Cs4K2Na3Ga3Sb2As4 (#72) / ML-r²SCAN+rVV10 / hole effective mass along the c axis: 1.66 m0
SnGeSe (#29) / ML-r2SCAN / hole effective mass along the c axis: 0.48 m0